# Machine-learning estimates for materials that may not exist (not calculations)

crystal, space group, method, ZPE [meV per atom]
SrPo (strontium polonide), Cmcm, ML-r2SCAN meta-GGA, 15
Au8GeS6, Pna21, ML-r2SCAN meta-GGA, 31
IrTe6Br3, P4/n, ML-r2SCAN+rVV10, 20
CsGaSe2O6, I-42d, ML-r2SCAN meta-GGA, 63